formula & functional & remark & E$_{c}$ − E$_{F}$ at the interface [eV] \\
\hline
AuSn on diamond(001) & ML-r²SCAN with HSE06 band edges & this method failed a lab check & 4.53 \\
ditantalum boride deposited on zinc oxide (000-1) & ML-r²SCAN with HSE06 band edges & this method failed a lab check & 0.08 \\
manganese arsenide deposited on O-terminated diamond (001) & ML-r²SCAN with HSE06 band edges & this method failed a lab check & 3.04 \\
LaGa$_{2}$ deposited on boron arsenide (001) & ML-r²SCAN with HSE06 band edges & this method failed a lab check & 1.14 \\
Ti2Ga on AlGaAs2(001) & ML-r²SCAN with HSE06 band edges & this method failed a lab check & 0.82 \\
C$_{49}$-TiSi$_{2}$ deposited on AlGaN$_{2}$ (10-10) & ML-r²SCAN with HSE06 band edges & this method failed a lab check & 1.33 \\
YGa$_{2}$ deposited on boron arsenide (110) & ML-r²SCAN with HSE06 band edges & this method failed a lab check & 1.52 \\
Er$_{2}$Pt deposited on aluminum nitride (10-10) & ML-r²SCAN with HSE06 band edges & this method failed a lab check; 4f levels left out & 2.64 \\